Learned estimates of DFT results for real and hypothetical materials (not simulated directly).

* monoclinic Fe3S2Se4 [Pm], iron antisite on the selenium site (Fe_Se): ML-HSE06 hybrid DFT (remark: further charges may be stable) (+/0) donor level above the valence band 0.39 eV
* Ac6SiAu2O6 [P4/mmm]: ML-HSE06 hybrid DFT predicted electronic band gap 0.00 eV
* tetragonal MgN4TiZr2 [P42/mmc]: ML-r2SCAN meta-GGA rigidity modulus 181 GPa
* orthorhombic copper germanium telluride (010) covered by fcc rhodium(100): ML-r2SCAN+rVV10 (remark: this method failed a lab check) work of separation per unit area 2.63 J m⁻²
* monoclinic AgKTe3Zr [P21/m], Vac_Ag migration, ion charge: 1, path: the easiest: ML-r2SCAN on a learned potential's paths diffusion energy barrier 0.88 eV
* monoclinic N12Sr4Ta3Y6 [P2/m]: ML-r2SCAN meta-GGA predicted electronic band gap 0.00 eV
* MnCu2Si3O9 [C2/c], (11-2) surface: ML-r2SCAN+U+rVV10 surface formation energy 1.01 J m⁻²
* triclinic NiC12N2H10Br2(1-11) slab [P-1]: ML-r2SCAN+rVV10 surface formation energy 0.13 J m⁻²
* orthorhombic Cd3OSSe(100) slab [Cmc21]: ML-r2SCAN+rVV10 ionization energy 6.17 eV
* Ru2B3/β-Ga2O3(100): ML-r2SCAN with HSE06 band edges (remark: this method failed a lab check) φ_Bn 0.38 eV
* cubic Ac2Mn2O7 [Fd-3m], Vac_O migration, ion charge: -2, path: the easiest: ML-r2SCAN+U on a learned potential's paths diffusion energy barrier 0.84 eV
* amorphous GaGeTeS (atomic ratio Ga:Ge:Te:S = 34:16:20:30): ML-r2SCAN+rVV10 (remark: a learned potential made the glass) density ρ 4.49 g/cm3